intermetallic RhPtCuAl [F-43m] / ML-DFT-r2SCAN / formation energy per atom: -0.70 eV per atom
La2TeAu3Bi4 [P-4m2] / ML-r2SCAN+rVV10 / formation energy per atom: -0.57 eV per atom